formula, space group, method, result
Ca5PdAu2, Pbam, ML-DFT-r2SCAN, resistivity times mean free path along worst axis 30.4 ×10⁻¹⁶ Ω m²
Cu2CdSiTe4(001) on a Ga2AsP(100) [zincblende (110)] substrate, -, ML-r2SCAN+rVV10, interface dipole -0.09 eV